Estimates, from a fitted model

# ML-estimated volume per atom [Å³]
I3O is 33.9
Fe2Se3O12 is 13.58
holmium rhodium sulfide (HoRhS3) is 18.08
BaCl2O6 is 16.24
Rb3(Zn4Se3)2 is 24.7
CsZnSiO3F is 16.59
Dy2V2Se3O15 is 13.22
barium manganese tantalum oxide (Ba2MnTaO6) is 13.52